ML-r²SCAN predicts that amorphous SiO2/HfO2 with an oxide layer of 75% Lu and 25% V (remark: a learned potential made the glass; this method failed a lab check; the HfO2 is largely crystalline) has a threshold-voltage change (ΔVTH) of -0.171 V.

ML-r²SCAN predicts that GeO_x-inserted amorphous SiO₂/HfO₂ (remark: a learned potential made the glass; this method failed a lab check; the HfO2 is largely crystalline) has a threshold-voltage change (ΔVTH) of -0.060 V.

ML-r²SCAN gives amorphous SiO2/HfO2 with an oxide layer of 75% B and 25% Ti (remark: a learned potential made the glass; this method failed a lab check; the HfO2 is largely crystalline) a threshold-voltage change (ΔVTH) of -0.097 V.

ML-r²SCAN gives a-SiO₂/a-HfO₂ (oxide layer: 50% Ba + 50% In) (remark: a learned potential made the glass; this method failed a lab check; the HfO2 is largely crystalline) a threshold-voltage change (ΔVTH) of -0.909 V.

ML-r²SCAN gives a-SiO₂/a-HfO₂ (oxide layer: 75% Lu + 25% Cs) (remark: a learned potential made the glass; this method failed a lab check; the HfO2 is largely crystalline) a threshold-voltage change (ΔVTH) of -0.626 V.

ML-r²SCAN gives a-SiO₂/a-HfO₂ (oxide layer: 75% Ce + 25% Zr) (remark: a learned potential made the glass; this method failed a lab check; the HfO2 is largely crystalline) a threshold-voltage change (ΔVTH) of -0.440 V.

ML-r²SCAN gives a-SiO₂/a-HfO₂ (oxide layer: 75% Li + 25% In) (remark: a learned potential made the glass; this method failed a lab check; the HfO2 is largely crystalline) a threshold-voltage change (ΔVTH) of -0.760 V.

ML-r²SCAN predicts that CeO_x-inserted amorphous SiO₂/HfO₂ (remark: a learned potential made the glass; this method failed a lab check; the HfO2 is largely crystalline) has a threshold-voltage change (ΔVTH) of -0.486 V.

ML-r²SCAN predicts that a-SiO₂/a-HfO₂ (oxide layer: 50% Ho + 50% Sr) (remark: a learned potential made the glass; this method failed a lab check; the HfO2 is largely crystalline) has a threshold-voltage change (ΔVTH) of -0.806 V.

ML-r²SCAN gives a-SiO₂/a-HfO₂ (oxide layer: 75% Rb + 25% Tm) (remark: a learned potential made the glass; this method failed a lab check; the HfO2 is largely crystalline) a threshold-voltage change (ΔVTH) of -1.702 V.

ML-r²SCAN gives a-SiO₂/a-HfO₂ (oxide layer: 75% Lu + 25% Nd) (remark: a learned potential made the glass; this method failed a lab check; the HfO2 is largely crystalline) a threshold-voltage change (ΔVTH) of -0.326 V.

ML-r²SCAN gives amorphous SiO2/HfO2 with an oxide layer of 75% Ti and 25% Ge (remark: a learned potential made the glass; this method failed a lab check; the HfO2 is largely crystalline) a threshold-voltage change (ΔVTH) of -0.081 V.

ML-r²SCAN predicts that amorphous SiO2/HfO2 with an oxide layer of 50% B and 50% Lu, at 10.9×10¹⁴ cations/cm² (remark: a learned potential made the glass; this method failed a lab check; the HfO2 is largely crystalline) has a threshold-voltage change (ΔVTH) of -0.186 V.

ML-r²SCAN predicts that amorphous SiO2/HfO2 with an oxide layer of 50% Dy and 50% Nd (remark: a learned potential made the glass; this method failed a lab check; the HfO2 is largely crystalline) has a threshold-voltage change (ΔVTH) of -0.495 V.

ML-r²SCAN predicts that a-SiO₂/a-HfO₂ (oxide layer: 75% Ce + 25% Ti) (remark: a learned potential made the glass; this method failed a lab check; the HfO2 is largely crystalline) has a threshold-voltage change (ΔVTH) of -0.449 V.

ML-r²SCAN predicts that a-SiO₂/a-HfO₂ (oxide layer: 75% Be + 25% La) (remark: a learned potential made the glass; this method failed a lab check; the HfO2 is largely crystalline) has a threshold-voltage change (ΔVTH) of -0.168 V.